We used a machine-learned model to estimate what the named method would give for every value below; these are not calculations or measurements. Some random noise has been added.

Q: What is the ML-estimated r2SCAN relaxed adhesion energy (work per area to split the interface, minimized over which surface keeps the impurity) for Sn(100)/lithium niobate-type LiTaO3(10-10) with Al impurities at 1.2e15 cm⁻² between film and substrate (remark: not checked against measurements)? A: 0.82 J/m².
According to ML-estimated r2SCAN, the film-substrate work of separation (including relaxation, with the impurity remaining on the surface where it is more stable) for the interface between Au(001) and B-ended NbB2(0001) (aluminium diboride structure) containing Zr at a dose of 4.0e14 cm^-2 (remark: not checked against measurements) equals about 2.7 J/m².
In the ML-estimated r2SCAN description of the Sn(100)/baddeleyite-type HfO2(001) interface after the addition of H at an areal density of 9.5 nm^-2 (remark: not checked against measurements), the work of separation (relaxed separated slabs minus the joined interface, per unit area, with the impurity on its preferred side) is 0.0 J/m2.
As for La(111) in contact with TaB(111) (CrB structure) across an interface containing an amount of H equivalent to 1.29 ML (remark: not checked against measurements), the relaxed adhesion energy (work per area to split the interface, minimized over which surface keeps the impurity) with ML-estimated r2SCAN comes out at 2.7 J/m2.
Turning to the CoAl(110)/rutile-type TiO2(101) boundary decorated with an amount of N equivalent to 0.56 ML (remark: not checked against measurements), the ML-estimated r2SCAN work of adhesion (energy per area to part the interface into relaxed surfaces, leaving the impurity where the energy is lower) amounts to about 1.2 J/m².
The short answer is that the ML-estimated r2SCAN interfacial work of separation (both surfaces relaxed, impurity retained by the one that binds it more strongly) for a layer of Cu(111) on a substrate of BaO-ended cubic perovskite-type BaZrO3(001) with a sheet density of 2.8e14 Cl atoms per cm² sandwiched between them (remark: not checked against measurements) is 0.4 J/m².
Modelling an interface holding 1/3 ML of N between Mo(110) and Ti-ended PbTiO3(100) (tetragonal perovskite structure) (remark: this method failed a lab check: a work of adhesion's change between two substrates) with ML-estimated r2SCAN+rVV10, one finds that the relaxed separation work is about 1.1 J/m2.
Going by ML-estimated r2SCAN+rVV10, the work of separation (relaxed separated slabs minus the joined interface, per unit area, with the impurity on its preferred side) for an overlayer of NiAl(110) on B-ended ZrB2(0001) (aluminium diboride structure) with N at 9.2 atoms per nm² at the buried interface (remark: this method has passed no lab check, and failed one on pairs that react) should be about 1.9 J/m².
System: the interface between RuAl(110) and rock salt-type TiC(001) containing H at an areal density of 2.7 nm^-2 (remark: this method has passed no lab check, and failed one on pairs that react); functional: ML-estimated r2SCAN+rVV10; relaxed work of separation (impurity left on the energetically preferred surface): 3.0 J/m².
For the Nb(110)/C49-type HfSi2(111) stack with a sheet density of 1.3e15 N atoms per cm² between the layers (remark: this method has passed no lab check, and failed one on pairs that react), the work of adhesion (energy per area to part the interface into relaxed surfaces, leaving the impurity where the energy is lower) at the ML-estimated r2SCAN+rVV10 level of theory is 1.44 J/m2.
With ML-estimated r2SCAN+rVV10, the impurity-modified work of separation for an interface holding an amount of N equivalent to 1/2 ML between Tl(0001) and delafossite-type PtCoO2(11-20) (remark: this method has passed no lab check, and failed one on pairs that react) is 1.3 J/m².
The relaxed separation work obtained with ML-estimated r2SCAN+rVV10 for the Mo(110)-on-CoSi(110) (FeSi structure) interface carrying 13.5 S atoms per square nanometre (remark: this method has passed no lab check, and failed one on pairs that react) is 1.7 J/m2.
This section concerns W(110) deposited over Cl impurities at 8.3e14 cm⁻² on AlF3(01-12) (rhombohedral trifluoride structure) (remark: not checked against measurements), whose work of adhesion (energy per area to part the interface into relaxed surfaces, leaving the impurity where the energy is lower) in ML-estimated r2SCAN is 0.1 J/m².
With exchange and correlation described by ML-estimated r2SCAN, the interfacial work of separation (both surfaces relaxed, impurity retained by the one that binds it more strongly) for the Ga(010)/NaF(001) (rock salt structure) boundary decorated with a sheet density of 4.8e14 N atoms per cm² (remark: not checked against measurements) is about 0.43 J/m².
For the work of separation for MnP-type PtSi(210) covered first with 1/3 ML of N and then with Sn(100) (remark: not checked against measurements), the ML-estimated r2SCAN value is 1.1 J/m2.
With exchange and correlation described by ML-estimated r2SCAN, the relaxed separation work for the Rh(001)/ScPO4(100) (zircon structure) interface with O at 3/4 monolayer coverage (remark: not checked against measurements) is 0.01 J/m².
